# Output of a DFT surrogate for materials that may not exist (not simulated directly)

We ran ML-DFT-HSE06 on amorphous Ga10Si9Se47Te34 (remark: a learned potential made the glass) and found that its estimated electronic band gap ignoring tail states is 1.63 eV.
We ran ML-DFT-HSE06 on the tetragonal Ba$_{4}$Zr$_{3}$O$_{10}$(1 0 0) surface (I4/mmm, tetragonal) (from the bulk band edges) and found that its ionisation energy is 5.28 eV.